A fitted model's guesses (not calculations)

When the (101) surface of MgSiAsP (P21) is calculated with ML-r²SCAN, the surface energy γ is 0.81 J m⁻².
We ran ML-r²SCAN on CrPt₆Cu(104) (P4/mmm, tetragonal) and found that its surface energy γ is 1.84 J m⁻².
We ran ML-r²SCAN on Sc₆GeAs₃P₂(010) (C2/m, monoclinic) and found that its surface energy γ is 0.93 J m⁻².
We ran ML-r2SCAN+rVV10 on (NH₄)₂PO₃F(100) (Pna2₁, orthorhombic) and found that its surface energy γ is 0.31 J m⁻².
We ran ML-r²SCAN on UTaAl(140) (Amm2, orthorhombic) and found that its surface energy γ is 1.87 J m⁻².
We ran ML-r²SCAN on RhGe₂(0001) (P-3m1, trigonal) and found that its surface energy γ is 0.66 J m⁻².
When ScWMoAg(100) (Pmmm, orthorhombic) is calculated with ML-r²SCAN, the surface energy γ is 1.91 J m⁻².
When Mg₂HfS₄(100) (Pnma, orthorhombic) is calculated with ML-r²SCAN, the surface energy γ is 0.58 J m⁻².
We ran ML-r²SCAN on Cd₃BeTe₄(210) (P-43m, cubic) and found that its surface energy γ is 0.43 J m⁻².
We ran ML-r2SCAN+rVV10 on Nb₄MoS₄(100) (I4/m, tetragonal) and found that its surface energy γ is 1.28 J m⁻².
When Tl₈CaO₅(11-20) (R-3m, rhombohedral) is calculated with ML-r²SCAN, the surface energy γ is 0.24 J m⁻².
When the (0001) surface of KCoAu3(CN)6 (P312) is calculated with ML-LDA, the surface energy γ is 0.27 J m⁻².